# Values estimated by a neural network (not first-principles results)

| Crystal | Symmetry | Case | Method | Remark | Result |
|---|---|---|---|---|---|
| CaMgGe2Se6 | C2/c | - | ML-r2SCAN meta-GGA | - | hole mass 1.0 m_e |
| BaY2ZrO6 | R3 | K_Ba defect | ML-r2SCAN with HSE06 band edges | further charges may be stable | transition level above valence band (0/-1) 1.0 eV |